Compound, Space group, Case, Theory, Remark, Result
MnSb4O12, No. 3, -, ML-r2SCAN, -, elastic shear modulus 75 GPa
CoSi2(111) contact to monolayer GaTe, -, -, ML-r2SCAN+rVV10 with HSE06 band edges, this method failed a lab check, electron injection barrier 1.27 eV
ZnAsO3F, No. 2, -, ML-r2SCAN+rVV10, -, estimated energy band gap 3.12 eV
CaTiO3, P4mm, "(001) surface, from the bulk band edges", ML-HSE06, -, ionization energy 5.67 eV
Fe12Pt3Rh, Pbam, -, ML-r2SCAN, -, plasma frequency ωp 5.10 eV
La4Ti3O12, R32, (01-15) surface, an ML model of the study of adsorption in HSE06+D4 (starting from r2SCAN's structures), -, ΔE_ads of F (HSE06-D4) 0.31 eV
In2CrF5, No. 12, -, ML-r2SCAN+U, -, valence-band hole effective mass 1.03 m0
B0.32Ca0.28Al0.22Si0.18O1.45 glass, -, -, ML-r2SCAN with HSE06's shift, a learned potential made the glass; this method failed a lab check, estimated Tauc bandgap Eg 6.60 eV
amorphous Ni63W29Ir8, -, -, ML-r2SCAN, a learned potential made the glass; the modulus is about 15% above a fully relaxed glass's, tensile modulus 172 GPa
Al0.3125Ga0.6875P0.8125Sb0.1875/GaAs heterojunction on InP(001), -, -, ML-HSE06 + spin-orbit coupling, this method failed a lab check, CBO (GaAs − Al0.3125Ga0.6875P0.8125Sb0.1875) -0.24 eV
Zr2Ni on GaN(0001), -, -, ML-r2SCAN with HSE06 band edges, this method failed a lab check, electron injection barrier 0.67 eV
Cd(0001) contact to monolayer MoSSe (Se side down), -, -, ML-r2SCAN+rVV10 with HSE06 band edges, this method failed a lab check, electron injection barrier 0.49 eV